A fitted model's guesses for real and hypothetical materials (not first-principles results).

crystal; space group; method; reflectance at 550 nm [%]
Nb3GeRu2; P63/mmc; ML-DFT (r2SCAN); 60.4
Mg2Pt9Sn intermetallic; P4332; ML-DFT (r2SCAN); 64.7
SrAgZnSn; R3m; ML-DFT (r2SCAN); 48.3
aluminum calcium nitride (AlCaN2); Pnma; ML-DFT (r2SCAN); 13.0